Surrogate-model predictions

When P63/mmc Mo2GaC(10-10) on Fm-3m NaBr(110) is calculated with ML-estimated r2SCAN+rVV10 (remark: this method failed a lab check: work of separation), the work of separation per unit area is 0.3 J/m^2.
We ran ML-estimated r2SCAN+rVV10 on cubic BaMoO3 (100) on orthorhombic SrZrO3 (001) (remark: this method failed a lab check: work of separation) and found that its work of separation per unit area is 1.5 J/m^2.
When MnP-type NiSi (210) covered by Ni (001) is calculated with ML-estimated r2SCAN+rVV10 (remark: this method has passed no lab check, and failed one on pairs that react), the interface separation energy is 4.2 J/m^2.
We ran ML-estimated r2SCAN+rVV10 on β-Mo2N (001) on rhombohedral Ca2AsI (10-14) (remark: this method failed a lab check: work of separation) and found that its work of separation per unit area is 1 J/m^2.
We ran ML-estimated r2SCAN+rVV10 on Pnma BaI2(001) on R-3m CuGaO2(11-20) and found that its work of separation per unit area is 0.5 J/m^2.
When fcc Co (111) on orthorhombic BaAg2 (011) is calculated with ML-estimated r2SCAN+rVV10, the work of separation per unit area is 1.9 J/m^2.
We ran ML-estimated r2SCAN+rVV10 on orthorhombic YSi (010) on face-centered cubic Ag (110) and found that its work of separation per unit area is 2.3 J/m^2.
We ran ML-estimated r2SCAN+rVV10 on Td-TaIrTe4 (001) on orthorhombic Rb2S3 (110) (remark: this method failed a lab check: work of separation) and found that its work of separation per unit area is 0.3 J/m^2.
When trigonal CaMg2N2 (10-11) on NaCl-type HoN (100) is calculated with ML-estimated r2SCAN+rVV10, the work of separation per unit area is 1.5 J/m^2.
We ran ML-estimated r2SCAN+rVV10 on Fm-3m ThSe(100) on Ccce AuSn4(110) and found that its work of separation per unit area is 1.7 J/m^2.
When hexagonal Zr5Al3C (10-11) on tetragonal LaOF (100) is calculated with ML-estimated r2SCAN+rVV10 (remark: this method failed a lab check: work of separation), the work of separation per unit area is 1.3 J/m^2.
When tetragonal Ti5Te4 (110) on rhombohedral PdCoO2 (01-15) is calculated with ML-estimated r2SCAN+rVV10, the work of separation per unit area is 2.6 J/m^2.
We ran ML-estimated r2SCAN+rVV10 on cubic Rb2PbCl6 (111) on rhombohedral BaSiF6 (11-20) and found that its work of separation per unit area is 0.3 J/m^2.
We ran ML-estimated r2SCAN+rVV10 on hexagonal Mo2GaC (0001) on trigonal TiSe2 (0001) and found that its work of separation per unit area is 2.4 J/m^2.
When body-centered tetragonal In (110) on MAX-phase Ti2AlN (0001) is calculated with ML-estimated r2SCAN+rVV10, the work of separation per unit area is 3 J/m^2.
When Sr-terminated orthorhombic perovskite-type SrHfO3 (101) covered by Al (111) is calculated with ML-estimated r2SCAN+rVV10 (remark: this method failed a lab check: a work of adhesion's change between two substrates), the interface separation energy is 1.2 J/m^2.
When P6/mmm MgB2(0001) on Pm-3m PdCu3(100) is calculated with ML-estimated r2SCAN+rVV10, the work of separation per unit area is 4.2 J/m^2.
We ran ML-estimated r2SCAN+rVV10 on P21/m MoTe2(001) on Pm-3m MgAu(100) and found that its work of separation per unit area is 1.1 J/m^2.
When hexagonal NiSb (10-10) on cubic Ar (110) is calculated with ML-estimated r2SCAN+rVV10 (remark: this method failed a lab check: work of separation), the work of separation per unit area is 0.1 J/m^2.
We ran ML-estimated r2SCAN+rVV10 on zinc-blende ZnTe (100) on cubic InP (100) and found that its work of separation per unit area is 1.6 J/m^2.
When layered LiNbO2 (0001) on hexagonal Si3N4 (10-10) is calculated with ML-estimated r2SCAN+rVV10, the work of separation per unit area is 2.1 J/m^2.
We ran ML-estimated r2SCAN+rVV10 on orthorhombic OsP2 (101) on cubic ZnAl2O4 (100) and found that its work of separation per unit area is 2.3 J/m^2.
We ran ML-estimated r2SCAN+rVV10 on L12 HfIr3 (111) on CsCl-type YbPd (111) and found that its work of separation per unit area is 3.2 J/m^2.
When tetragonal YSi2 (001) on tetragonal SrWO4 (101) is calculated with ML-estimated r2SCAN+rVV10 (remark: this method failed a lab check: work of separation), the work of separation per unit area is 0.5 J/m^2.
We ran ML-estimated r2SCAN+rVV10 on C2/c Ta2O5(100) on Fm-3m PbF2(111) and found that its work of separation per unit area is 1.2 J/m^2.
We ran ML-estimated r2SCAN+rVV10 on rutile RuO2 (100) on cubic SrHg (110) and found that its work of separation per unit area is 2.6 J/m^2.
We ran ML-estimated r2SCAN+rVV10 on monoclinic MoO2 (010) on C40 NbGe2 (10-10) and found that its work of separation per unit area is 1.8 J/m^2.
When rhombohedral Bi4Se3 (0001) on tetragonal Mo3B2 (100) is calculated with ML-estimated r2SCAN+rVV10, the work of separation per unit area is 2.4 J/m^2.
When cubic BaO (100) on antifluorite Li2O (111) is calculated with ML-estimated r2SCAN+rVV10, the work of separation per unit area is 0.6 J/m^2.
When shcherbinaite-type V2O5 (001) covered by W (110) is calculated with ML-estimated r2SCAN+rVV10 (remark: this method failed a lab check: a work of adhesion's change between two substrates), the interface separation energy is 2.2 J/m^2.
When fcc Pt (111) on body-centered tetragonal In (001) is calculated with ML-estimated r2SCAN+rVV10, the work of separation per unit area is 3.1 J/m^2.
When Fm-3m Li2Te(111) on R-3m NaYS2(0001) is calculated with ML-estimated r2SCAN+rVV10, the work of separation per unit area is 0.7 J/m^2.